Estimates for ideal, clean interfaces

With ML-r²SCAN+rVV10, we obtain for the scheelite-type zirconium germanate (001)/orthorhombic beryllium silicon nitride (010) interface a W_sep of 3.07 J m⁻².

Calculations on the D03 LaMg3(110)/orthorhombic silicon disulfide (010) interface with ML-r²SCAN+rVV10 (remark: this method failed a lab check: work of separation) yield a W_sep of 0.29 J m⁻².

Calculations on the cubic PtSn2(111)/tetragonal dimolybdenum boride (101) interface with ML-r²SCAN+rVV10 yield a W_sep of 2.47 J m⁻².

Calculations on Fd-3m Ti2C(100) on P-6m2 TaN(10-10) with ML-r²SCAN+rVV10 yield a W_sep of 2.5 J m⁻².

Calculations on the hexagonal tantalum diboride (0001)/cubic zinc selenide (111)B interface with ML-r²SCAN+rVV10 (remark: this method failed a lab check: work of separation) yield a W_sep of 2.63 J m⁻².

With ML-r²SCAN+rVV10, we obtain for the tetragonal TaMoN(001)/orthorhombic BaAg2(112) interface a W_sep of 1.2 J m⁻².

With ML-r²SCAN+rVV10, we obtain for the B2 TiRe(111)/cubic Pd3Sn(111) interface a W_sep of 3.74 J m⁻².

With ML-r²SCAN+rVV10, we obtain for the hexagonal PtSn(10-10)/cubic calcium selenide (100) interface (remark: this method failed a lab check: work of separation) a W_sep of 0.77 J m⁻².

Calculations on the cubic LaMg(110)/hexagonal nickel nitride (10-11) interface with ML-r²SCAN+rVV10 yield a W_sep of 3.47 J m⁻².

With ML-r²SCAN+rVV10, we obtain for the Ti-terminated Ti2AlC(0001) (211 MAX type)–gold(111) interface (remark: this method has passed no lab check, and failed one on pairs that react) a W_sep of 4.29 J m⁻².

Calculations on the rock-salt holmium arsenide (100)/orthorhombic Nb2B3(010) interface with ML-r²SCAN+rVV10 yield a W_sep of 2.3 J m⁻².

With ML-r²SCAN+rVV10, we obtain for the vacancy-ordered double perovskite cesium zirconium chloride (110)/cubic bismuth stannate (110) interface a W_sep of 0.39 J m⁻².

With ML-r²SCAN+rVV10, we obtain for the tetragonal molybdenum dioxide (100)/tetragonal lithium cyanamide (101) interface (remark: this method failed a lab check: work of separation) a W_sep of 0.6 J m⁻².

With ML-r²SCAN+rVV10, we obtain for the WC-type molybdenum phosphide (10-10)/hexagonal Ti2GaC(10-10) interface a W_sep of 2.21 J m⁻².

With ML-r²SCAN+rVV10, we obtain for the tetragonal V3B2(100)/AuCu3-type TmIn3(110) interface a W_sep of 3.14 J m⁻².

Calculations on Fd-3m LiGa(110) on R-3m BaGeF6(01-12) with ML-r²SCAN+rVV10 (remark: this method failed a lab check: work of separation) yield a W_sep of 0.84 J m⁻².